Estimates for ideal, clean interfaces

According to estimated r2SCAN+rVV10, ZrTe(10-10) covered by Ta2B(101) has an ideal work of separation (W_sep) of 1.98 J m⁻².
According to estimated r2SCAN+rVV10, NdCd(100) covered by ZrNi3(0001) has an ideal work of separation (W_sep) of 3.14 J m⁻².
At the estimated r2SCAN+rVV10 level, TiAl(101) on MoSi2(110) (molybdenum disilicide structure) (remark: this method has passed no lab check, and failed one on pairs that react) shows a separation work of 3.54 J m⁻².
According to estimated r2SCAN+rVV10, δ-NbN(100) covered by Ni3Sn4(100) has an ideal work of separation (W_sep) of 2.29 J m⁻².
At the estimated r2SCAN+rVV10 level, YPt3(110) covered by TiB2(10-11) shows an ideal work of separation (W_sep) of 4.25 J m⁻².
At the estimated r2SCAN+rVV10 level, Imma Zn2SnO4(100) [spinel (110)] on F-43m BeS(110) shows an ideal work of separation (W_sep) of 1.47 J m⁻².
At the estimated r2SCAN+rVV10 level, P63/mmc BN(0001) on P-421m AgYTe2(100) shows an ideal work of separation (W_sep) of 0.2 J m⁻².
According to estimated r2SCAN+rVV10, Sc2S3(001) covered by DyH2(110) (remark: this method failed a lab check: work of separation) has an ideal work of separation (W_sep) of 1.39 J m⁻².
At the estimated r2SCAN+rVV10 level, BaGeO3(001) covered by MgS(100) shows an ideal work of separation (W_sep) of 0.71 J m⁻².
According to estimated r2SCAN+rVV10, WO3(001) covered by LiBr(100) has an ideal work of separation (W_sep) of 0.33 J m⁻².
According to estimated r2SCAN+rVV10, Fd-3m HfW2(110) on Pnma PtSi(101) has an ideal work of separation (W_sep) of 4.53 J m⁻².
At the estimated r2SCAN+rVV10 level, P4/mmm TiAl(110) on Fd-3m YRh2(100) shows an ideal work of separation (W_sep) of 3.75 J m⁻².
According to estimated r2SCAN+rVV10, trigonal SiO2(01-11) covered by Pb(110) (remark: this method failed a lab check: work of separation) has an ideal work of separation (W_sep) of 0.66 J m⁻².
At the estimated r2SCAN+rVV10 level, P21/m HfTe3(001) on I4/mmm Bi2O2Se(103) (remark: this method failed a lab check: work of separation) shows an ideal work of separation (W_sep) of 0.4 J m⁻².
At the estimated r2SCAN+rVV10 level, Ar(111) covered by Pb(100) (remark: this method failed a lab check: work of separation) shows an ideal work of separation (W_sep) of 0.15 J m⁻².
At the estimated r2SCAN+rVV10 level, Sb(0001) covered by PrHg(110) shows an ideal work of separation (W_sep) of 1.27 J m⁻².
According to estimated r2SCAN+rVV10, ZrSi2(021) covered by MnIr(112) has an ideal work of separation (W_sep) of 3.8 J m⁻².
According to estimated r2SCAN+rVV10, R-3m AgScO2(0001) on F-43m SiC(111)A has an ideal work of separation (W_sep) of 2.45 J m⁻².
According to estimated r2SCAN+rVV10, Pm-3m Ni3Ge(110) on Fm-3m Co2MnSn(111) has an ideal work of separation (W_sep) of 4.65 J m⁻².
According to estimated r2SCAN+rVV10, I-42m Cu2CdGeSe4(001) on I4/mmm Sr2ZnN2(001) has an ideal work of separation (W_sep) of 0.82 J m⁻².
At the estimated r2SCAN+rVV10 level, tetragonal PbTiO3(100) covered by CuInSe2(110) shows an ideal work of separation (W_sep) of 0.68 J m⁻².
At the estimated r2SCAN+rVV10 level, Al(001) on top of Hf-terminated SrHfO3(010) (remark: this method failed a lab check: a work of adhesion's change between two substrates) shows a separation work of 1.21 J m⁻².
At the estimated r2SCAN+rVV10 level, Th(100) covered by Ta5Si3(211) shows an ideal work of separation (W_sep) of 3.13 J m⁻².
At the estimated r2SCAN+rVV10 level, ZrRu(100) covered by LaRh(001) shows an ideal work of separation (W_sep) of 3.23 J m⁻².